{"compound": "tetragonal KCuTe2(100)", "space_group": "P42/ncm", "system": "from the bulk band edges", "method": "ML-r²SCAN", "E_vac − E_VBM [eV]": 4.87}
{"compound": "orthorhombic V2WO8(150)", "space_group": "Cmm2", "system": "from the bulk band edges", "method": "ML-r2SCAN+rVV10", "E_vac − E_VBM [eV]": 8.25}
{"compound": "Ba3ScAs3", "space_group": "P21/c", "system": "(11-3) surface, from the bulk band edges", "method": "ML-HSE06", "E_vac − E_VBM [eV]": 3.39}
{"compound": "monoclinic Cu3Pa7O19(11-1)", "space_group": "C2", "system": "from the bulk band edges", "method": "ML-r2SCAN+U", "E_vac − E_VBM [eV]": 5.46}
{"compound": "Zn4P6N12S", "space_group": "I-43m", "system": "(110) surface, from the bulk band edges", "method": "ML-r²SCAN", "E_vac − E_VBM [eV]": 7.36}
{"compound": "monoclinic Ga3AlO6(001)", "space_group": "P21/m", "system": "from the bulk band edges", "method": "ML-r²SCAN", "E_vac − E_VBM [eV]": 8.23}
{"compound": "Rb2HfF6", "space_group": "P-3m1", "system": "(0001) surface, from the bulk band edges", "method": "ML-r²SCAN", "E_vac − E_VBM [eV]": 8.48}
{"compound": "K2ZnSi4O10", "space_group": "P212121", "system": "(100) surface, from the bulk band edges", "method": "ML-r²SCAN", "E_vac − E_VBM [eV]": 6.19}